Estimates for ideal, clean interfaces

Crystal, Functional, Remark, Work of separation [J/m²]
Ti3AlC(100)/TaB2(10-11) stack, surrogate r2SCAN+rVV10, -, 3.4
Sb2Te(0001)/NdGa2(0001) stack, surrogate r2SCAN+rVV10, -, 2.04
MnSb(10-10)/NbSe3(001) stack, surrogate r2SCAN+rVV10, -, 0.79
Pb(001) in contact with HfGeO4(112), surrogate r2SCAN+rVV10, this method failed a lab check: a work of adhesion's change between two substrates, 0.93
Ag2O(110)/BeO(11-20) stack, surrogate r2SCAN+rVV10, -, 0.94
YAg(110)/IrGe(101) stack, surrogate r2SCAN+rVV10, -, 3.07
Ti2GaC(0001)/Nb6C5(11-1) stack, surrogate r2SCAN+rVV10, -, 4.04
Pt2Ge3(100)/SnO2(110) stack, surrogate r2SCAN+rVV10, this method failed a lab check: work of separation, 1.83
CuAu(101)/TiSi(210) stack, surrogate r2SCAN+rVV10, -, 2.6
P-4m2 HgCdTe2(112) [zincblende (110)] on P4/nmm BaHBr(001), surrogate r2SCAN+rVV10, -, 0.2
Co2Si(101)/Sr3GaN3(10-11) stack, surrogate r2SCAN+rVV10, this method failed a lab check: work of separation, 1.61
Ba2SnO4(001)/ZnGa2Te4(100) stack, surrogate r2SCAN+rVV10, -, 0.33